Calculated results with some random noise added

approximate HSE06 run on baddeleyite-type HfO2, Ti on Hf's site next to interstitial N (remark: Ti_Hf–N_i can rearrange into a lower defect) finished: +1/-1 transition level relative to the CBM (downward) = 3.35 eV